Approximate values from a learned model for materials that may not exist

Rb3CuS2 (R-3c) by ML-r2SCAN+rVV10 -> A^U 1.26